Estimates, from a fitted model

For each compound: ML-estimated fundamental gap [electron-volts]; ML-estimated relative permittivity; ML-estimated Hill shear modulus [GPa]
NbAg3S2O2: 2.19 8.0 13
SrZnP2SO6: 5.12 8.5 30
Cs₀.₆Ag₀.₄AuI₄O₁₂: 2.38 9.3 14
Hg₃Bi₁.₉Sb₀.₁S₂Cl₈: 3.23 22.7 10
Br6 K1 Rb2 Sc1: 4.01 7.0 7.9
CaEr2Te0.4S3.6: 2.57 13.7 32
I2 O5 Sb4 [P2₁/c, monoclinic]: 2.50 16.7 16
Br2 Cl2 Cu1 Li2: 2.19 6.2 9
PbCl₀.₉Br₀.₁F: 4.66 36.0 17
Ag1 Ge1 S7 Y3: 2.56 14.3 33
Ag1 S6 Sc1 Se2: 1.81 10.1 13
Lu1 Rb1 Se6 Sn2: 1.64 12.6 11
ZnS₀.₄₂O₀.₅₈: 2.94 8.8 39
In₀.₂Ga₀.₈As₀.₃₈P₀.₆₂: 1.92 12.3 45
Fe1 Ho3 O6 [R3̄, rhombohedral]: 2.83 14.6 69
Ba1.2Sr0.8Te2Br2O5: 3.78 10.3 19
Nd1 S8 Yb6: 1.16 13.7 40
O13 Rb3 Sb3 Si2: 4.22 10.5 54
KIn₀.₈₅As₀.₁₅SnS₄: 2.41 11.0 11
Cd3 Eu1 Sb3: 0.48 24.4 19
Mn₀.₉₇Mg₀.₀₃Se: 3.14 9.6 15
Sb2 Sr3: 1.20 17.2 19
Ni₄OBr₅.₅I₀.₅ [P6₃mc, hexagonal]: 2.37 6.0 14
Dy2 S5 Sn1: 1.54 21.7 39
S0.01C0.99: 4.61 5.6 430
GaSb0.4As0.6: 0.80 14.7 41
Ga₀.₉₉₅B₀.₀₁Te₀.₀₄₉₈Se₀.₉₄₅₃: 2.04 9.9 19
SnZrSe₁.₂₃S₁.₇₇: 1.18 27.7 20
K₃Al₀.₉₅Hf₀.₀₅As₂: 1.26 10.7 9
Na₂Y₂B₁.₄Bi₀.₆O₇: 3.62 16.5 40
Li6P4Pb3S16: 2.61 19.0 16
In4C3: 0.86 19.9 53